| crystal | symmetry | method | result |
|---|---|---|---|
| orthorhombic Zn₁₂TeSe₃O₈ | No. 36 | ML-r²SCAN+rVV10 | modulus of rigidity 31.7 GPa |
| tetragonal PbMg₂O₄ | No. 91 | ML-HSE06 | predicted band gap 3.05 eV |